These calculated values have been blurred a little, so none is exact

monoclinic ZrO2, nearest-neighbour configuration of an empty O lattice site and the N_O substitutional defect by approximate HSE06 (remark: at or just beyond a band edge in HSE06) -> transition level above valence band (-1/-2) 5.05 eV
4H-SiC, Al on the Si sublattice and an empty Si lattice site side by side by approximate HSE06 (remark: Al_Si–v_Si can rearrange into a lower defect) -> transition level for -2/-3 relative to the VBM 3.21 eV
ferroelectric orthorhombic HfO2, substitutional Y on the Hf site next to one Al atom in place of a host Hf atom by approximate HSE06 (remark: the host may rearrange around Al_Hf–Y_Hf(+1)) -> position of the +1/0 level above the VBM 0.31 eV
sapphire (Al2O3), nearest-neighbor pair of zinc replacing an aluminum atom and zinc on the aluminum site by approximate HSE06 -> transition level above valence band (+2/+1) -0.08 eV
HfZrO4 (Pc), La in place of one Zr atom next to Sr on the Hf site, an ordered alloy by approximate HSE06 -> 0/-1 level, VBM-referenced 0.37 eV
zinc-blende GaAs, single Ga atom replacing As adjacent to S at a site normally held by As by approximate HSE06 -> location of ε(0/-1) above the valence band edge 0.68 eV
β-Ga2O3 (C2/m), Be substituting for Ga as a nearest neighbour of Be on the Ga sublattice by approximate HSE06 (remark: the host may rearrange around Be_Ga–Be_Ga(+2); the host may rearrange around Be_Ga–Be_Ga(+1)) -> transition level above valence band (+2/+1) 0.18 eV